Rough figures, taken from calculations and perturbed at random.

For As for Si in plane 2 (site 7, with 2 Ti and 4 Si as neighbours) at a contact of amorphous Ti0.50Si0.50 on Si, wide sample 1, the approximate r2SCAN (Ansatz, on VASP's structure, k points: 3) impurity segregation energy from the bulk is -0.7 eV.
For the impurity segregation energy from the bulk for B substituting for Si in plane 3 (site 1, 4 Si neighbors) at the a-Zr₀.₅₀Si₀.₅₀/Si interface, sample 1, the approximate r2SCAN (VASP, relaxed) value is -0.3 eV.
The approximate r2SCAN (VASP, unrelaxed, k points: 4) number for the impurity segregation energy from the bulk of Si-site P at the junction of amorphous Zr₀.₅₀Si₀.₅₀ with Si (sample no. 2, layer 2, site no. 2, local environment: 1 Zr, 4 Si) is -0.35 eV.
For Si-site B at the junction of amorphous Ti₀.₅₀Si₀.₅₀ with Si (sample no. 14, layer 1, site no. 3, local environment: 4 Ti, 2 Si), the approximate r2SCAN (VASP, unrelaxed, k points: 4) impurity segregation energy from the bulk is 0.0 eV.
In the approximate HSE06 + spin-orbit coupling description of B_i in the a-Co₀.₅₀Si₀.₅₀ layer of a contact to Si (site 1, coordination 1 Co + 3 Si, sample 1), the impurity segregation energy from the bulk is about -0.97 eV.
In the approximate r2SCAN (VASP, relaxed) description of In_Si at the a-Ti₀.₅₀Si₀.₅₀/Si contact (plane 4, site 8, 4 Si neighbours, wide sample 9), the impurity segregation energy from the bulk is -0.54 eV.
Approximate r2SCAN (VASP, relaxed) predicts the impurity segregation energy from the bulk for substitutional P on Ge site 3 of plane 2, with 2 Ge and 2 Si nearest neighbors, in wide sample 1 of an amorphous Ti₀.₅₀(Si,Ge)0.50 contact to Si₀.₅Ge₀.₅ to be -1.02 eV.
For In substituting for Si in plane 3 (site 3, 4 Si neighbors) at the a-Ti₀.₅₀Si₀.₅₀/Si interface, sample 7, we find the approximate r2SCAN (VASP, relaxed) impurity segregation energy from the bulk to be -1.2 eV.
Approximate r2SCAN (VASP, relaxed, k points: 4) | P_i in the a-Ni₀.₅₀Si₀.₅₀ layer of a contact to Si (site 2, coordination 1 Ni + 6 Si, sample 3) | impurity segregation energy from the bulk | 0.3 eV
Approximate r2SCAN (VASP, relaxed) | In substituting for Si in plane 3 (site 2, 4 Si neighbors) at the a-Ti₀.₅₀Si₀.₅₀/Si interface, sample 10 | impurity segregation energy from the bulk | about -1.28 eV
[approximate HSE06 (Ansatz, unrelaxed, k points: 2)] The impurity segregation energy from the bulk for B substituting for Ge in plane 2 (site 2, 4 Ge neighbors) at the a-Ti₀.₅₀Ge₀.₅₀/Ge interface, sample 1 is about 0.01 eV.
Q: What is the approximate r2SCAN (VASP, relaxed, k points: 4, spin orbit: False) impurity segregation energy from the bulk for the In-on-Si substitution with 4 Ti and 3 Si neighbours in the film of the a-Ti₀.₅₀Si₀.₅₀-on-Si contact (site 1, sample 3)? A: about -0.6 eV.
Our approximate r2SCAN (Ansatz, on VASP's structure) estimate of the impurity segregation energy from the bulk for Se for Ge in plane 3 (site 3, with 1 Ti, 1 Ge and 2 Si as neighbours) at a contact of amorphous Ti0.62(Si,Ge)0.38 on Si0.5Ge0.5, sample 3 is -2.11 eV.
Approximate HSE06 + spin-orbit coupling | antimony incorporated in the film on the Si site surrounded by 4 Ti and 3 Si atoms (site 10) in wide sample 10 of silicon contacted with amorphous Ti₀.₅₀Si₀.₅₀ | impurity segregation energy from the bulk | -1.32 eV
Within approximate r2SCAN (VASP, relaxed, k points: 4, spin orbit: False), the impurity segregation energy from the bulk for In substituting for Si in plane 5 (site 1, 4 Si neighbors) at the a-Mo₀.₃₃Si₀.₆₇/Si interface, sample 4 comes to about -0.02 eV.
The impurity segregation energy from the bulk for the In-on-Si substitution with 4 Ti and 3 Si neighbours in the film of the a-Ti₀.₅₀Si₀.₅₀-on-Si contact (site 1, sample 3), according to approximate r2SCAN (VASP, relaxed), is about -0.5 eV.
As for B for Si in plane 5 (site 2, with 4 Si as neighbours) at a contact of amorphous Ti0.50Si0.50 on Si, sample 5, the impurity segregation energy from the bulk with approximate r2SCAN (VASP, relaxed) comes out at -0.3 eV.
If you need the impurity segregation energy from the bulk for In-doped a-Ti₀.₅₀(Si,Ge)0.50/Si₀.₅Ge₀.₅ contact sample 17 (dopant on Si site 1, plane 4, coordination: 2 Ge + 2 Si), approximate HSE06 + spin-orbit coupling gives about -0.22 eV.
